Machine-learning estimates, not calculations

body-centered cubic Mo(100) on hexagonal TaSi2(10-10) by ML-predicted r2SCAN+rVV10 => separation work 5.05 J m⁻²
rhombohedral Ni3C(01-12) on hexagonal LaZn5(10-10) by ML-predicted r2SCAN+rVV10 => separation work 3.44 J m⁻²
cubic Laves phase NdMg2(100) on tetragonal SrTiN2(001) by ML-predicted r2SCAN+rVV10 (remark: this method failed a lab check: work of separation) => separation work 1.25 J m⁻²
P6/mmm LaGa2(10-12) on Fm-3m Al(100) by ML-predicted r2SCAN+rVV10 => separation work 1.77 J m⁻²
monoclinic CuAl(001) on rhombohedral Ba2NF(10-14) by ML-predicted r2SCAN+rVV10 (remark: this method failed a lab check: work of separation) => separation work 1.39 J m⁻²
hexagonal PtSb(10-10) on α-GaGeTe(0001) by ML-predicted r2SCAN+rVV10 (remark: this method failed a lab check: work of separation) => separation work 0.25 J m⁻²
tetragonal CoSn2(101) on tetragonal Nb3Si(100) by ML-predicted r2SCAN+rVV10 => separation work 2.56 J m⁻²
trigonal HfTe2(0001) on orthorhombic Ag2SeO4(001) by ML-predicted r2SCAN+rVV10 (remark: this method failed a lab check: work of separation) => separation work 0.38 J m⁻²
rhombohedral PtTe(0001) on cubic Fe(111) by ML-predicted r2SCAN+rVV10 => separation work 2.59 J m⁻²
cubic TaN(100) on hexagonal ZrB2(0001) by ML-predicted r2SCAN+rVV10 => separation work 4.48 J m⁻²
monoclinic Pt3Si(110) on high-temperature BaGeO3(001) by ML-predicted r2SCAN+rVV10 (remark: this method failed a lab check: work of separation) => separation work 1.18 J m⁻²
R-3m MgB9N(0001) on P63mc BeO(0001)A by ML-predicted r2SCAN+rVV10 => separation work 2.94 J m⁻²
P-3m1 Ba5Nb4O15(0001) on R-3m Sb2Te3(0001) by ML-predicted r2SCAN+rVV10 => separation work 0.32 J m⁻²
P-6m2 MoP(10-10) on Pm-3m PdCu3(100) by ML-predicted r2SCAN+rVV10 => separation work 3.27 J m⁻²
Pm-3m RuAl(110) on Fm-3m CdF2(110) by ML-predicted r2SCAN+rVV10 (remark: this method failed a lab check: work of separation) => separation work 1.47 J m⁻²
CoAl(110) bonded to β-NaFeO2-type LiGaO2(100) by ML-predicted r2SCAN+rVV10 (remark: this method failed a lab check: a work of adhesion's change between two substrates) => ideal work of separation (W_sep) 1.98 J m⁻²
hexagonal NbN(10-10) on orthorhombic PbO(100) by ML-predicted r2SCAN+rVV10 (remark: this method failed a lab check: work of separation) => separation work 0.54 J m⁻²
orthorhombic V6Si5(010) on trigonal GaAsO4(01-12) by ML-predicted r2SCAN+rVV10 (remark: this method failed a lab check: work of separation) => separation work 2.39 J m⁻²
cubic LaPt2(111) on α-Li2O(111) by ML-predicted r2SCAN+rVV10 (remark: this method failed a lab check: work of separation) => separation work 1.36 J m⁻²
cubic LaCd(110) on trigonal La2O3(01-11) by ML-predicted r2SCAN+rVV10 (remark: this method failed a lab check: work of separation) => separation work 1.03 J m⁻²
P4/mbm V3B2(100) on Fd-3m ZnGa2O4(100) by ML-predicted r2SCAN+rVV10 (remark: this method failed a lab check: work of separation) => separation work 4.11 J m⁻²
B1 NdTe(100) on trigonal Ag2F(01-11) by ML-predicted r2SCAN+rVV10 => separation work 1.66 J m⁻²
tetragonal Ti4O5(101) on orthorhombic BaPd(111) by ML-predicted r2SCAN+rVV10 => separation work 2.14 J m⁻²
bcc Cr(110) on rhombohedral CuFeO2(01-12) by ML-predicted r2SCAN+rVV10 (remark: this method failed a lab check: work of separation) => separation work 2.18 J m⁻²
orthorhombic K2Se3(100) on orthorhombic NaAlF4(010) by ML-predicted r2SCAN+rVV10 => separation work 0.18 J m⁻²
Pnnm Pd2B(010) on I4/mmm NbPd3(001) by ML-predicted r2SCAN+rVV10 => separation work 3.58 J m⁻²
Fm-3m Pt(111) on I41/amd Sn(100) by ML-predicted r2SCAN+rVV10 => separation work 3.12 J m⁻²
face-centered cubic Au(111) on trigonal TiSe2(0001) by ML-predicted r2SCAN+rVV10 => separation work 0.86 J m⁻²
Pa-3 PtP2(100) on P4/nmm BaZrN2(001) by ML-predicted r2SCAN+rVV10 => separation work 1.08 J m⁻²
tetragonal BaAl2Te4(100) on hexagonal MnTe(10-10) by ML-predicted r2SCAN+rVV10 => separation work 0.29 J m⁻²
Sr(111) bonded to wurtzite-type AlN(10−10) by ML-predicted r2SCAN+rVV10 (remark: this method failed its lab check) => ideal work of separation (W_sep) 1.56 J m⁻²
A15 Nb3Au(100) on hexagonal TaB2(0001) by ML-predicted r2SCAN+rVV10 => separation work 4.95 J m⁻²